These calculated values have been blurred a little, so none is exact

approximate HSE06 run on monoclinic HfO2 (space group P21/c), Mg on the Hf sublattice as a nearest neighbour of substitutional Nb on the Hf site finished: position of the -1/-2 level above the VBM = 4.09 eV
approximate HSE06 run on Hf0.5Zr0.5O2 in hafnia's polar orthorhombic form, with Hf and Zr in alternate (001) planes, W on the Hf sublattice directly beside interstitial O finished: location of ε(+2/0) above the valence band edge = 1.84 eV
approximate HSE06 run on ZrO2 (space group P21/c), Ta migration by the vacancy mechanism, monoclinic, on Zr's site, paired with a vacancy of Zr, charge -3 finished: migration barrier (along [0 0 1]) = 3.72 eV
approximate HSE06 run on α-GaN, nearest-neighbor pair of germanium substituting for gallium and cadmium substituting for gallium finished: reaction energy gain for Cd_Ga(0) + Ge_Ga(+1) → Cd_Ga–Ge_Ga(+1) = 0.08 eV
approximate HSE06 run on 4H-SiC, B_C-Ga_Si pair finished: E(0/-1) − E_VBM = 1.09 eV
approximate HSE06 run on silicon, Ga on Si's site next to interstitial Na finished: binding energy (positive if they attract) (Fermi level at the valence band's top) = 0.6 eV